CrZr9Sn2 (P4/mmm) / ML-r²SCAN / Poisson's ratio ν: 0.292
La5YAg4 (P4/mmm) / ML-r²SCAN / Poisson's ratio ν: 0.320
YSc2Cu (Cmcm) / ML-r²SCAN / Poisson's ratio ν: 0.304
Y6Ti3Al4Ni3Pt2 (Pmma) / ML-r²SCAN / Poisson's ratio ν: 0.291
PrSm3F12 (Cmmm) / ML-r²SCAN / Poisson's ratio ν: 0.315
Sr2Sn(OH)6 (Pm) / ML-r2SCAN+U / Poisson's ratio ν: 0.282
Ca2Sr(AsO4)2 (R-3m) / ML-r²SCAN / Poisson's ratio ν: 0.312
CoSb2Te5 (P-3) / ML-r2SCAN+rVV10 / Poisson's ratio ν: 0.259
Fe5TiZn4 (P4/mmm) / ML-r²SCAN / Poisson's ratio ν: 0.331
C5H7Cl3O (P21/c) / ML-r²SCAN / Poisson's ratio ν: 0.282
W6SiAl (P4/mmm) / ML-r²SCAN / Poisson's ratio ν: 0.282
BaEuMgSb2 (Cmc21) / ML-r2SCAN+rVV10 / Poisson's ratio ν: 0.231
Ca9YZn11GaSn3 (C2/m) / ML-r²SCAN / Poisson's ratio ν: 0.244
InZrZnAl (Pmmm) / ML-r²SCAN / Poisson's ratio ν: 0.219
TiRh3 (Pm-3m) / ML-r²SCAN / Poisson's ratio ν: 0.271
RhReSi (P-62m) / ML-r²SCAN / Poisson's ratio ν: 0.314
Cu2Cr3AsS8 (R-3m) / ML-r²SCAN / Poisson's ratio ν: 0.299
La2Zn7Si (P4/mbm) / ML-r²SCAN / Poisson's ratio ν: 0.261
ScPdAuIn (F-43m) / ML-r²SCAN / Poisson's ratio ν: 0.380
MgTi3S6 (P-3m1) / ML-r2SCAN+rVV10 / Poisson's ratio ν: 0.221
Cu13Si8Bi2Te4 (Pmn21) / ML-r²SCAN / Poisson's ratio ν: 0.295
Hf2IrNi (P4/mmm) / ML-r²SCAN / Poisson's ratio ν: 0.392
Ca3YMg16In6Sn12 (P4/mmm) / ML-r²SCAN / Poisson's ratio ν: 0.287
ErPt2Al3 (P6/mmm) / ML-r²SCAN / Poisson's ratio ν: 0.278